Rough figures, taken from calculations and perturbed at random

approximate HSE06 run on beta-gallium sesquioxide (C2/m, No. 12), (Al_Ga–N_O) defect complex finished: E_bind (energy released on pairing) for Al_Ga (q = 0) + N_O (q = 0) ⇌ (Al_Ga-N_O) (q = 0) = -0.55 eV
approximate HSE06 run on A-lanthanum sesquioxide, (V_O–V_O) defect complex (remark: a level of v_O(-1) may be missing) finished: E_bind (energy released on pairing) for V_O (q = -2) + V_O (q = -1) ⇌ (V_O-V_O) (q = -3) = 0.12 eV
approximate HSE06 run on monoclinic ordered Hf₀.₅Zr₀.₅O₂ (Pc, No. 7), (Al_Zr–Mg_Hf) defect complex, long-range-ordered alloy (remark: the host may rearrange around Al_Zr–Mg_Hf(0); Al_Zr–Mg_Hf can rearrange into a lower defect; the host may rearrange around Mg_Hf(0)) finished: E_bind (energy released on pairing) for Al_Zr (q = 0) + Mg_Hf (q = 0) ⇌ (Al_Zr-Mg_Hf) (q = 0) = 1.26 eV
approximate HSE06 run on alpha-quartz SiO2 (P3221), interstitial H next to interstitial H (remark: the host may rearrange around H_i–H_i(-2)) finished: E_bind (energy released on pairing) for Hᵢ (q = -1) + Hᵢ (q = -1) ⇌ (Hᵢ-Hᵢ) (q = -2) = -1.42 eV
approximate HSE06 run on cubic C (carbon) (Fd3̄m, No. 227), (P_C–Cᵢ) defect complex (remark: P_C–C_i(0) is lower with its parts further apart) finished: E_bind (energy released on pairing) for neutral defects = 3.75 eV
approximate HSE06 run on Si (elemental silicon), (V_Si–Liᵢ) defect complex (remark: the atom fills the vacancy; the host may rearrange around v_Si(-2)) finished: E_bind (energy released on pairing) for V_Si (q = -2) + Liᵢ (q = +1) + e⁻ ⇌ (V_Si-Liᵢ) (q = -2) = 1.52 eV
approximate HSE06 run on CuAu-I ordered In₀.₅Ga₀.₅As (P4̄m2, No. 115), (Si_Ga–Sn_In) defect complex, long-range-ordered alloy finished: E_bind (energy released on pairing) for Si_Ga (q = +1) + Sn_In (q = +1) ⇌ (Si_Ga-Sn_In) (q = +2) = -0.41 eV
approximate HSE06 run on bixbyite diindium trioxide, (Sn_In–Sn_In) defect complex finished: E_bind (energy released on pairing) for Sn_In (q = +1) + Sn_In (q = +1) ⇌ (Sn_In-Sn_In) (q = +2) = -0.56 eV
approximate HSE06 run on monoclinic HfO2 (P21/c), Sc on Hf's site next to interstitial Cu finished: E_bind (energy released on pairing) for Sc_Hf (q = -1) + Cuᵢ (q = +3) ⇌ (Sc_Hf-Cuᵢ) (q = +2) = 1.04 eV
approximate HSE06 run on 4H-carborundum, (P_Si–Ti_Si) defect complex finished: E_bind (energy released on pairing) for P_Si (q = +1) + Ti_Si (q = 0) ⇌ (P_Si-Ti_Si) (q = +1) = 0.04 eV
approximate HSE06 run on bixbyite yttrium sesquioxide, (F_O–Ge_Y) defect complex (remark: some electrons of F_O–Ge_Y(-4) may be the host's own; the host may rearrange around F_O–Ge_Y(-4); some electrons of Ge_Y(-3) may be the host's own) finished: E_bind (energy released on pairing) for EF at the CBM = 0.66 eV
approximate HSE06 run on AlN (aluminium nitride), (Ti_Al–Hᵢ) defect complex finished: E_bind (energy released on pairing) for Ti_Al (q = 0) + Hᵢ (q = -1) ⇌ (Ti_Al-Hᵢ) (q = -1) = 0.63 eV
approximate HSE06 run on InP (indium monophosphide), (Se_P–Zn_In) defect complex finished: E_bind (energy released on pairing) for Se_P (q = +1) + Zn_In (q = -1) ⇌ (Se_P-Zn_In) (q = 0) = 0.26 eV
approximate HSE06 run on beta-Si3N4 (P63/m), interstitial H next to interstitial H finished: E_bind (energy released on pairing) for neutral defects = 4.82 eV
approximate HSE06 run on GaN (gallium mononitride), (In_Ga–Gaᵢ) defect complex (remark: the host may rearrange around In_Ga–Ga_i(-1)) finished: E_bind (energy released on pairing) for EF at the CBM = 0.36 eV
approximate HSE06 run on baddeleyite (zirconium(IV) oxide), (Ca_Zr–Sr_Zr) defect complex (remark: the host may rearrange around Ca_Zr–Sr_Zr(+1); a lower state of Ca_Zr–Sr_Zr(+1) may be missing; the host may rearrange around Ca_Zr(0); the host may rearrange around Sr_Zr(+2)) finished: E_bind (energy released on pairing) for Fermi level at the host's own trapped hole's level = 1.48 eV
approximate HSE06 run on α-quartz germanium(IV) oxide (P3₁21, No. 152), (Hf_Ge–Y_Ge) defect complex (remark: the host may rearrange around Hf_Ge–Y_Ge(+2); Y_Ge can rearrange into a lower defect; the host may rearrange around Y_Ge(+2); a lower state of Y_Ge(+2) may be missing) finished: E_bind (energy released on pairing) for Hf_Ge (q = 0) + Y_Ge (q = +2) ⇌ (Hf_Ge-Y_Ge) (q = +2) = 0.42 eV